Output of a DFT surrogate:

Calculations on Pd(001) on BeO(10−10) (wurtzite structure) with ML-r²SCAN+rVV10 with HSE06 band edges yield an n-type barrier height of 5.83 eV.
Calculations on Bi (0001) on top of PbWO4 (101) with ML-r²SCAN+rVV10 with HSE06 band edges yield an n-type barrier height of 2.06 eV.
With ML-r²SCAN+rVV10 with HSE06 band edges, we obtain for La (001) on top of Ta2O5 (100) an n-type barrier height of 0.53 eV.
Calculations on Pb (001) on top of SrF2 (111) with ML-r²SCAN+rVV10 with HSE06 band edges yield an n-type barrier height of 3.50 eV.
With ML-r²SCAN+rVV10 with HSE06 band edges, we obtain for Al(111) on SnO2(100) (rutile structure) an n-type barrier height of -0.60 eV.
With ML-r²SCAN+rVV10 with HSE06 band edges, we obtain for Sb (0001) on top of KCl (110) an n-type barrier height of 3.51 eV.
Calculations on Hf (0001) on top of ZnWO4 (010) with ML-r²SCAN+rVV10 with HSE06 band edges yield an n-type barrier height of 0.42 eV.
With ML-r²SCAN+rVV10 with HSE06 band edges, we obtain for Al (111) on top of diamond-structured C (111) an n-type barrier height of 3.90 eV.
Calculations on Al (111) on top of baddeleyite-structured ZrO2 (111) with ML-r²SCAN+rVV10 with HSE06 band edges yield an n-type barrier height of 0.95 eV.
With ML-r²SCAN+rVV10 with HSE06 band edges, we obtain for Ta (110) on top of SrF2 (110) an n-type barrier height of 2.50 eV.
With ML-r²SCAN+rVV10 with HSE06 band edges, we obtain for TiAl (101) on top of KBr (001) an n-type barrier height of 1.58 eV.
Calculations on Ga (010) on top of corundum-structured Al2O3 (01−12) with ML-r²SCAN+rVV10 with HSE06 band edges yield an n-type barrier height of 3.86 eV.
With ML-r²SCAN+rVV10 with HSE06 band edges, we obtain for Ta (110) on top of BiOCl (001) an n-type barrier height of -0.10 eV.
Calculations on Re (0001) on top of BeO (10−10) with ML-r²SCAN+rVV10 with HSE06 band edges yield an n-type barrier height of 5.35 eV.
With ML-r²SCAN+rVV10 with HSE06 band edges, we obtain for Ce(001) on HfO2(100) (polar orthorhombic hafnia structure) an n-type barrier height of 1.42 eV.
With ML-r²SCAN+rVV10 with HSE06 band edges, we obtain for Ir(111) on Ta2O5(100) (B-type pentoxide structure) an n-type barrier height of 1.32 eV.
Calculations on Ti (0001) on top of Ti-terminated CaTiO3 (010) with ML-r²SCAN+rVV10 with HSE06 band edges yield an n-type barrier height of 0.20 eV.
Calculations on Ru(0001) on BeAl2O4(101) (olivine structure) with ML-r²SCAN+rVV10 with HSE06 band edges yield an n-type barrier height of 4.71 eV.
Calculations on TiN(001) on AlF3(11−20) (rhombohedral trifluoride structure) with ML-r²SCAN+rVV10 with HSE06 band edges yield an n-type barrier height of 1.51 eV.
With ML-r²SCAN+rVV10 with HSE06 band edges, we obtain for Re (0001) on top of Y2O3 (110) an n-type barrier height of 2.15 eV.
Calculations on Cu3Au (111) on top of ZnTiO3 (0001) with ML-r²SCAN+rVV10 with HSE06 band edges yield an n-type barrier height of 2.17 eV.
With ML-r²SCAN+rVV10 with HSE06 band edges, we obtain for Ti (0001) on top of InTaO4 (010) an n-type barrier height of 1.13 eV.
With ML-r²SCAN+rVV10 with HSE06 band edges, we obtain for NiAl (110) on top of Y2O3 (110) an n-type barrier height of 2.09 eV.
Calculations on Mg (0001) on top of BaO-terminated BaZrO3 (001) with ML-r²SCAN+rVV10 with HSE06 band edges yield an n-type barrier height of 0.92 eV.